Machine-learning estimates, not calculations

Q: What does surrogate r2SCAN+rVV10 give for P63/mmc Zr(0001) on Cmcm YGe3(001)?
A: The W_sep is 3.1 J/m^2.

Task: estimate the surrogate r2SCAN+rVV10 result for tetragonal InGaP2(100) [zincblende (110)] on top of cubic InSb(110).
Answer: W_sep 0.6 J/m^2

Q: What does surrogate r2SCAN+rVV10 give for cubic LaPt2(110) on top of orthorhombic RuAs2(010) (remark: this method failed a lab check: work of separation)?
A: The W_sep is 2.3 J/m^2.

Q: What does surrogate r2SCAN+rVV10 give for tetragonal Ti3Ge(110) on top of tetragonal ZrSiO4(110) (remark: this method failed a lab check: work of separation)?
A: The W_sep is 1.4 J/m^2.